Machine-learning estimates, not calculations

Formula  Symmetry  Case  Theory  Migration barrier [eV]
InP  F-43m  Al migration by the vacancy mechanism, zinc-blende, on In's site, paired with a vacancy of In, charge -3  surrogate r²SCAN  2.28
ordered zinc-blende In0.5Ga0.5As  -  Pt_i migration, net charge 0  surrogate r²SCAN  0.55
tetragonal zirconium oxide  -  Hf_i migration, net charge +4  surrogate r²SCAN  2.76
GaP  F-43m  Te migration by the interstitial mechanism, zinc-blende, charge +2  ML-predicted r²SCAN  1.4